# ML estimates

With ML-r2SCAN+U, we obtain for Ba$_{2}$Fe$_{2}$Ti$_{4}$S$_{13}$ (C2/m, no. 12) a F$_{vib}$(200 K) of 19.3 meV per atom.
Calculations on EuSr$_{2}$ (P6$_{3}$/mmc, no. 194) with ML-r²SCAN (remark: probably metallic, and in good metals electrons carry most of the heat) yield a minimum phonon thermal conductivity of 0.226 W m-1 K-1.
Calculations on CoSn$_{3}$Pd$_{13}$Pt (P1, no. 1) with ML-r2SCAN+rVV10 yield a Debye temperature from the first moment of the phonon density of states of 254 K.
With ML-r2SCAN+rVV10, we obtain for Ca$_{6}$Bi$_{2}$S$_{9}$ (C2/c, no. 15) a F$_{vib}$(1000 K) of -372 meV per atom.
With ML-r²SCAN, we obtain for Sm$_{3}$FeGaS$_{7}$ (P6$_{3}$, no. 173) (for T = 300 K) an upper cut-off frequency enclosing 90% of the integrated spectral thermal conductivity κ(ω) of 120 cm⁻¹.
Calculations on CsCeTlCl$_{6}$ (P$\bar{3}$1m, no. 162) with ML-r2SCAN+rVV10 yield an energy separation to the next conduction band of 0.05 eV.
Calculations on PtAu$_{3}$Zn$_{8}$ (Fmmm, no. 69) with ML-r²SCAN yield a total magnetic moment per atom of 0.000 μ_B/atom.
Calculations on a nitrogen interstitial (N$_\text{i}$) in wurtzite-derived Mg$_{2}$PN$_{3}$ with ML-HSE (remark: further charges may be stable) yield an E$_{c}$ − ε(0/1+) of 4.15 eV.
With ML-r²SCAN, we obtain for CaBiO2F (P-1) a slope of E$_{g}$ versus pressure of -63 meV/GPa.
Calculations on HfRh3B (Pm-3m) with ML-r²SCAN yield a F$_{vib}$(1000 K) of -359 meV per atom.
Calculations on CuGaSnTe$_{4}$ (I$\bar{4}$, no. 82) with ML-HSE yield an estimated band gap including spin-orbit coupling of 0.58 eV.
Calculations on Mg$_{6}$YCo(BO$_{3}$)$_{6}$ (P$\bar{1}$, no. 2) with ML-r2SCAN+U yield a Θ$_{D}$ of 750 K.
Calculations on Si$_{12}$Ni$_{6}$Rh$_{2}$Au$_{3}$ (R$\bar{3}$m, no. 166) with ML-r²SCAN yield an average volume per atom of 13.8 A^3/atom.
With ML-r²SCAN, we obtain for Sc$_{2}$Al$_{2}$Pd$_{3}$Au$_{9}$ (P4/mmm, no. 123) an rms Fermi velocity ⟨v_F²⟩^(1/2) of 6.06 ×10⁵ m/s.
Calculations on V$_{10}$CrRhAu$_{2}$I$_{2}$ (I4/mmm, no. 139) with ML-r²SCAN yield an ε$_{2}$ at 1.25 eV excluding the intraband (Drude) term of 33.8.
With ML-r²SCAN, we obtain for Sb$_{2}$SiSe$_{5}$ (P2$_{1}$/c, no. 14) a formation energy E$_{f}$ calculated with spin–orbit coupling (SOC) of -0.35 eV per atom.
Calculations on TiPtAl (P6$_{3}$/mmc, no. 194) with ML-r²SCAN yield a F$_{vib}$(298 K) of -13 meV per atom.
With ML-r2SCAN+U, we obtain for SrTm$_{2}$CdO$_{5}$ (Pnma, no. 62) a Θ$_{D}$ of 389 K.
With ML-r²SCAN, we obtain for LaFe$_{15}$GeB$_{2}$Ir$_{2}$ (R3m, no. 160) a C$_{44}$ of 68.3 GPa.
With ML-r2SCAN+rVV10, we obtain for Sc$_{3}$BiS$_{6}$ (Cmc2$_{1}$, no. 36) an estimated volume deformation potential of the band gap a$_{V}$ of 2.79 eV.
Calculations on the (201) surface plane of carbon dioxide (P4$_{2}$/mbc, no. 135) with ML-r2SCAN+rVV10 yield an estimated E$_{g}$,surf of 7.29 eV.
With ML-r2SCAN+U, we obtain for BaTiVCdCl10 (C2/c) a v$_{m}$ of 2.07 km s⁻¹.
With ML-r²SCAN, we obtain for YAlGa (Cmcm, no. 63) a C$_{11}$ of 150 GPa.
With ML-r²SCAN, we obtain for Sr$_{4}$Ag$_{5}$Zn$_{2}$ (P2/m, no. 10) a ρ × λ (best axis) of 17.2 ×10⁻¹⁶ Ω m².